Estimated by a model fitted to DFT

ML-predicted r²SCAN+rVV10 gives tetragonal HfSiS(001) on top of tetragonal Mo$_5$Si$_3$(100) a W$_{sep}$ of 1.95 J m⁻².
ML-predicted r²SCAN+rVV10 predicts that hexagonal TaGe$_2$(0001) on top of cubic InP(100) (remark: this method failed a lab check: work of separation) has a W$_{sep}$ of 2.03 J m⁻².
ML-predicted r²SCAN+rVV10 predicts that I41/a BaWO4(001) on P-3m1 SrMg2Sb2(0001) has a W$_{sep}$ of 0.67 J m⁻².
ML-predicted r²SCAN+rVV10 gives R-3c IrF3(0001) on R-3 MgPdF6(0001) a W$_{sep}$ of 2.4 J m⁻².